Approximate values from a learned model for materials that may not exist (not first-principles results):

With ML-HSE, we obtain for monoclinic AlNbO4 in C2/m a static k value of 13.

With ML-r2SCAN+rVV10 and HSE06, we obtain for orthorhombic Mo(O2)2F2 in Pca21 a static k value of 7.

Calculations on orthorhombic Ga2ZnO4 in Pnma with ML-r2SCANh yield a static k value of 14.

Calculations on Cd2(SO4)(ORb)2 in C2/c with ML-r²SCAN yield a static k value of 8.

With ML-r2SCAN+U and HSE06, we obtain for monoclinic K5Zn5P15Se18O27 in Cm a static k value of 6.2.

With ML-r2SCAN+rVV10 and HSE06, we obtain for monoclinic LaSc2N3 in Pm a static k value of 46.

Calculations on Th2BrN2Cl in P4/nmm with ML-r2SCAN and r2SCAN+rVV10 yield a static k value of 19.

Calculations on monoclinic MgMn3CrAs3F17 in C2 with ML-r2SCAN+U and HSE06 yield a static k value of 7.